Surrogate-model predictions

Crystal; Method; Remark; Result
cubic GaAs(110) on top of monoclinic Bi2In4S9(001); estimated r²SCAN+rVV10; -; work of separation (WoS) 0.97 J/m2
tetragonal InGaSb2(100) [zincblende (110)] on top of tetragonal Ca4As2O(001); estimated r²SCAN+rVV10; -; work of separation (WoS) 0.59 J/m2
P4/nmm SrHBr(001) on P21/c As2Se3(010); estimated r²SCAN+rVV10; -; work of separation (WoS) 0.25 J/m2
hexagonal Cr2AlC(0001) on top of rhombohedral Bi2Se3(0001); estimated r²SCAN+rVV10; this method failed a lab check: work of separation; work of separation (WoS) 2.24 J/m2
cubic V3Sn(110) on top of cubic BaSnO3(100); estimated r²SCAN+rVV10; this method failed a lab check: work of separation; work of separation (WoS) 3.98 J/m2
cubic Rb2Te(111) on top of cubic ZnFe2O4(111); estimated r²SCAN+rVV10; -; work of separation (WoS) 1.03 J/m2
cubic Si(100) on top of cubic SrSe(100); estimated r²SCAN+rVV10; -; work of separation (WoS) 0.58 J/m2
hexagonal Nb3S4(11-20) on top of cubic Na(110); estimated r²SCAN+rVV10; -; work of separation (WoS) 1.02 J/m2
tetragonal BaO2(001) on top of tetragonal BaSe3(001); estimated r²SCAN+rVV10; -; work of separation (WoS) 0.29 J/m2
orthorhombic Y4C5(100) on top of cubic Rh(100); estimated r²SCAN+rVV10; -; work of separation (WoS) 2.86 J/m2
trigonal Ag2F(10-10) on top of cubic TiN(100); estimated r²SCAN+rVV10; -; work of separation (WoS) 2.04 J/m2
orthorhombic LaLuO3(100) on top of orthorhombic LaRhO3(001); estimated r²SCAN+rVV10; -; work of separation (WoS) 2.93 J/m2
Pb(111) bonded to IrSi(011); estimated r²SCAN+rVV10; this method has passed no lab check, and failed one on pairs that react; interfacial cleavage energy 1.53 J/m2
F-43m BAs(110) on Fm-3m Rb2Se(110); estimated r²SCAN+rVV10; -; work of separation (WoS) 0.57 J/m2
orthorhombic PtGeSe(100) on top of hexagonal AgAlO2(10-10); estimated r²SCAN+rVV10; -; work of separation (WoS) 1.02 J/m2
orthorhombic ScAlO3(100) on top of orthorhombic BaTiO3(010); estimated r²SCAN+rVV10; -; work of separation (WoS) 1.6 J/m2